Estimated by a model fitted to DFT

| Formula | Method | Remark | Result |
|---|---|---|---|
| P2₁3 rhodium silicide (100) with a P4₂/mnm molybdenum dioxide (100) overlayer | ML-r²SCAN+rVV10 | - | work of separation per unit area 1.4 J/m2 |
| Fd-3m LaNi₂ (100) with a Pa-3 palladium diarsenide (100) overlayer | ML-r²SCAN+rVV10 | - | work of separation per unit area 2.6 J/m2 |
| Fm-3m LuS(100) on Pm-3m HfIr3(100) | ML-r²SCAN+rVV10 | - | work of separation per unit area 3.8 J/m2 |
| Pnma La₂TiO₅ (100) with a Fm-3m triiron silicide (110) overlayer | ML-r²SCAN+rVV10 | this method failed a lab check: work of separation | work of separation per unit area 1.9 J/m2 |
| P6₃/mmc chromium antimonide (0001) with a P2₁/m tantalum triselenide (10-1) overlayer | ML-r²SCAN+rVV10 | - | work of separation per unit area 1.2 J/m2 |
| I4/mmm Th2N2Te(102) on P-3m1 ThCu2P2(10-11) | ML-r²SCAN+rVV10 | - | work of separation per unit area 1 J/m2 |
| Pnma chrome carbide (001) with a Cmcm zirconium monosilicide (001) overlayer | ML-r²SCAN+rVV10 | - | work of separation per unit area 3.7 J/m2 |
| P-43m copper tantalum selenide (100) with a P4/nmm zirconium silicon sulfide (001) overlayer | ML-r²SCAN+rVV10 | this method failed a lab check: work of separation | work of separation per unit area 0.5 J/m2 |
| Fm-3m aluminum (110) with an Im-3m niobium (110) overlayer | ML-r²SCAN+rVV10 | - | work of separation per unit area 3.7 J/m2 |
| R-3c indium fluoride (01-12) with a Pnma strontium zinc oxide (001) overlayer | ML-r²SCAN+rVV10 | - | work of separation per unit area 2 J/m2 |
| aluminum (111) on an Al₂SiO₅ (101) substrate | ML-r²SCAN+rVV10 | this method failed a lab check: a work of adhesion's change between two substrates | interface separation energy 0.9 J/m2 |
| Pm-3m Ba₃SnO (111) with a Cmcm scandium monosilicide (010) overlayer | ML-r²SCAN+rVV10 | - | work of separation per unit area 1.4 J/m2 |
| Pm-3m potassium magnesium fluoride (100) with a Pnma iron monoboride (210) overlayer | ML-r²SCAN+rVV10 | this method failed a lab check: work of separation | work of separation per unit area 0.7 J/m2 |
| CuZn (110) on a rutile-structured silica (100) substrate | ML-r²SCAN+rVV10 | this method failed a lab check: a work of adhesion's change between two substrates | interface separation energy 0.3 J/m2 |
| P2₁/c lead sesquioxide (100) with a Pm-3m MgPd (110) overlayer | ML-r²SCAN+rVV10 | this method failed a lab check: work of separation | work of separation per unit area 1.9 J/m2 |
| Cmc2₁ Ge₂ON₂ (110) with a P-3m1 dititanium oxide (10-10) overlayer | ML-r²SCAN+rVV10 | this method failed a lab check: work of separation | work of separation per unit area 4.4 J/m2 |
| Fm-3m lanthanum monosulfide (100) with a Pm-3m SmRh (110) overlayer | ML-r²SCAN+rVV10 | - | work of separation per unit area 1.5 J/m2 |
| P4mm barium titanate (100) with a P-3m1 silver subfluoride (10-10) overlayer | ML-r²SCAN+rVV10 | this method failed a lab check: work of separation | work of separation per unit area 1.4 J/m2 |
| rhenium (0001) on a vanadium nitride (110) substrate | ML-r²SCAN+rVV10 | this method has passed no lab check, and failed one on pairs that react | interface separation energy 3.9 J/m2 |
| Fm-3m strontium sulfide (100) with an I-42d silica (001) overlayer | ML-r²SCAN+rVV10 | - | work of separation per unit area 1.2 J/m2 |
| R-3m thallium bismuth sulfide (10-14) with an I-42d cadmium germanium arsenide (110) overlayer | ML-r²SCAN+rVV10 | - | work of separation per unit area 0.6 J/m2 |
| I4/mmm TiAl3(101) on Pnma Ca2Ge(001) | ML-r²SCAN+rVV10 | this method failed a lab check: work of separation | work of separation per unit area 1.6 J/m2 |